Surrogate-model predictions

| Compound | Theory | Remark | Work per unit area to separate the interface into two free surfaces [J/m^2] |
|---|---|---|---|
| P-62m Yb3Si5(10-11) on I41md NbP(101) | estimated r2SCAN+rVV10 | - | 2.42 |
| cubic SrPd2(100)/orthorhombic Li2PdO2(001) | estimated r2SCAN+rVV10 | this method failed a lab check: work of separation | 1.1 |
| monoclinic Bi2In4S9(001)/orthorhombic YF3(010) | estimated r2SCAN+rVV10 | - | 0.52 |
| orthorhombic HfSi2(010)/hexagonal CdSe(11-20) | estimated r2SCAN+rVV10 | this method failed a lab check: work of separation | 1.55 |
| tetragonal AgInS2(110)/tetragonal CuInSe2(110) | estimated r2SCAN+rVV10 | - | 1.08 |
| cubic YB12(111)/tetragonal BaTe3(100) | estimated r2SCAN+rVV10 | this method failed a lab check: work of separation | 1.32 |
| orthorhombic Cs2Se3(110)/orthorhombic Ag2BaSnS4(010) | estimated r2SCAN+rVV10 | - | 0.46 |
| antifluorite Rh2P(100)/tetragonal Rb2HgO2(101) | estimated r2SCAN+rVV10 | this method failed a lab check: work of separation | 1 |
| I41/amd Sn(101) on P63/mmc Pr(0001) | estimated r2SCAN+rVV10 | - | 2.26 |
| hexagonal ZrB2(11-20)/rutile IrO2(101) | estimated r2SCAN+rVV10 | - | 4.18 |
| P6422 TaSi2(10-10) on Pm-3m ThRh3(110) | estimated r2SCAN+rVV10 | - | 5.26 |
| cubic BaNbO3(100)/trigonal Co2AlSi2(0001) | estimated r2SCAN+rVV10 | - | 1.97 |